Approximate values from a learned model for real and hypothetical materials (not first-principles results)

Within ML-DFT (r2SCAN), ordered Sn0.75Ge0.25C (space group Pmmn) is found to have an intrinsic resistivity at 300 K of 18.3 μΩ-cm.

TiInSi (space group C2/c) was studied in ML-DFT (r2SCAN), where its intrinsic resistivity at 300 K equals 36.7 μΩ-cm.

Within ML-DFT (PBEsol), Mg10AlZn4Ag3Ge6Ru12 (space group Amm2) is found to have an intrinsic resistivity at 300 K of 31.1 μΩ-cm.

Ca14HfBi2As7 (space group P4mm) was studied in ML-DFT (r2SCAN), where its intrinsic resistivity at 300 K equals 92 μΩ-cm.

Within ML-DFT (r2SCAN), FeNi2B3 (space group Cmcm) is found to have an intrinsic resistivity at 300 K of 22.9 μΩ-cm.

Within ML-DFT (r2SCAN), MgAu2Hg (space group I-4m2) is found to have an intrinsic resistivity at 300 K of 8.6 μΩ-cm.

Within ML-DFT (PBEsol), Fe9Zr7 (space group Pm-3m) is found to have an intrinsic resistivity at 300 K of 35.1 μΩ-cm.

Within ML-DFT (r2SCAN), Cs3Y2SiHg3S2 (space group P21/m) is found to have an intrinsic resistivity at 300 K of 81 μΩ-cm.

Within ML-DFT (r2SCAN), LaY2Zn2SbPt3 (space group P-62m) is found to have an intrinsic resistivity at 300 K of 53 μΩ-cm.

Ti5MnCo6 (space group Immm) was studied in ML-DFT (PBEsol), where its intrinsic resistivity at 300 K equals 29.6 μΩ-cm.

B2 HoZn was studied in ML-DFT (r2SCAN), where its intrinsic resistivity at 300 K equals 37.2 μΩ-cm.

Ti5Pt2C4 (space group Fmmm) was studied in ML-DFT (r2SCAN), where its intrinsic resistivity at 300 K equals 42.5 μΩ-cm.

La2B2C (space group R-3m) was studied in ML-DFT (PBEsol), where its intrinsic resistivity at 300 K equals 39.8 μΩ-cm.

Within ML-DFT (PBEsol), CeNiAl (space group P63/mmc) is found to have an intrinsic resistivity at 300 K of 75 μΩ-cm.

Ni5Pt (space group Cmmm) was studied in ML-DFT (PBEsol), where its intrinsic resistivity at 300 K equals 3.17 μΩ-cm.

Ta2VMoC3 (space group P-1) was studied in ML-DFT (r2SCAN), where its intrinsic resistivity at 300 K equals 39.9 μΩ-cm.